Properties predicted by machine learning for materials that may not exist

With ML-r2SCAN+rVV10, we obtain for the SrO-terminated cubic perovskite-type SrTiO3(001)–Pb(001) interface (remark: this method failed a lab check) a work of separation of 0.43 J/m².
Calculations on a-Hf21.3Ti10.3Ge1.7O66.7 with ML-r2SCAN (remark: a learned potential made the glass) yield a static dielectric constant of 20.9.
With ML-r2SCAN, we obtain for ordered NaI0.2Cl0.8 (R-3m) a hole mass of 1.95 m_e.
Calculations on Immm LiC(101) on F-43m GaAs(100), fit 2 with ML-r2SCAN+rVV10 with HSE06 band edges yield a valence offset (film less substrate) of -3.27 eV.
With ML-r2SCAN+rVV10, we obtain for the Cu(111)/Ba2ZnBi2(110) interface (remark: this method failed a lab check) a work of separation of 1.13 J/m².
With ML-r2SCAN, we obtain for Fr6Cs4Te10O35 (P21/c) an electronic permittivity of 3.19.
With ML-r2SCAN+rVV10, we obtain for amorphous Hf68Sc28Si4 oxynitride with 50% N (remark: a learned potential made the glass) a density of 8.24 g/cm³.
With ML-r2SCAN+rVV10, we obtain for the LaGa2(10-11)/BeO(10-10) interface (remark: this method failed a lab check) a work of separation of 0.80 J/m².